Machine-learning estimates for known or invented materials (not calculations)

formula & symmetry & case & method & remark & result \\
\hline
a-As$_{19}$Ge$_{18}$Te$_{63}$ & - & - & ML-r²SCAN with HSE06's shift & a learned potential made the glass; this method failed a lab check & predicted optical band gap E$_g$ from the Tauc plot 0.66 eV \\
AlCl3 & Cmcm & - & ML-r²SCAN+D4 & - & elastic shear modulus 15.6 GPa \\
FeNb$_2$Si$_2$ & Immm & niobium hopping between interstitial positions, path: the easiest & ML-r²SCAN on a learned potential's paths & - & migration energy barrier 0.85 eV \\
amorphous La67Ta28Al5 oxide & - & - & ML-r²SCAN with HSE06's shift & a learned potential made the glass; this method failed a lab check & predicted optical band gap E$_g$ from the Tauc plot 5.15 eV \\
TbHg(110)/Cu$_2$SnTe$_3$(010) junction & - & - & ML-r²SCAN+rVV10 & this method failed a lab check & separation work 1.54 J/m2 \\
Ga$_{16}$PtSr$_7$Te$_{16}$Se$_{16}$(10$\bar{1}$) & C2 & - & ML-r2SCAN & - & E$_{surf}$ 0.31 J/m2 \\
In$_3$SbAs$_2$O$_9$ & Pna2$_1$ & V$_{O}$ migration, ion charge: -2, path: the easiest & ML-r²SCAN on a learned potential's paths & - & migration energy barrier 0.64 eV \\
PtCa$_2$Ge(0001) & P6$_3$/mmc & - & ML-r2SCAN & - & r²SCAN adsorption energy of NH$_3$ -0.77 eV \\
monolayer GaTe on Ni(111) & - & - & ML-r²SCAN+rVV10 with HSE06 band edges & this method failed a lab check & electron barrier height 0.70 eV \\
CdSi$_2$S$_4$(SH)·H$_2$S & Fdd2 & - & ML-r2SCAN & without LO-TO splitting & highest phonon wavenumber at q = 0 (without LO–TO splitting) 2392 1/cm \\
a-As$_{11}$Se$_{69}$Te$_{20}$ & - & - & ML-r²SCAN+rVV10 & a learned potential made the glass & density 4.65 g cm⁻³ \\
film of SrO$_2$(001) on CsICl$_2$(11$\bar{2}$0) & - & - & ML-r²SCAN+rVV10 with HSE06 band edges & - & band offset VBM(film) − VBM(substrate) 0.56 eV \\